ML estimates (not simulated directly):

bilayer InTe was studied in ML-r2SCAN+rVV10 (remark: this method failed a lab check), where its separation energy per unit area equals 0.229 J/m².
Within ML-r2SCAN+rVV10, a (102) slab of KSn$_2$Cl$_5$ (space group #140) is found to have a surface energy σ of 0.24 J/m².
Within ML-DFT-r2SCAN, TlAlGeS$_3$ (space group #11) is found to have an electron effective mass of 0.45 m_0.
Sr$_2$In (space group #189) was studied in ML-DFT-r2SCAN, where its ΔH$_f$ equals -0.39 eV atom⁻¹.
Li$_2$MoTe$_3$ (space group #38) was studied in ML-DFT-r2SCAN, where its estimated band gap equals 0.00 eV.
crystalline NbTaC2 on amorphous ZrO2 was studied in ML-DFT-r2SCAN (remark: a learned potential made the glass; this method failed a lab check), where its effective work function equals 3.95 eV.
Within ML-r2SCAN+U, ScB$_3$O$_6$ (space group #194) is found to have a compression modulus of 88 GPa.
amorphous scandium silicon titanium oxynitride (Sc0.53Si0.44Ti0.03O1.017N0.479) was studied in ML-DFT-r2SCAN (remark: a learned potential made the glass), where its form. energy equals -2.67 eV atom⁻¹.